Properties predicted by machine learning for real and hypothetical materials (not simulated directly).

Cu3Sm2O8 (space group C2/m, #12); ML-r2SCAN+U shifted to the HSE06 gap; long-wavelength birefringence 0.5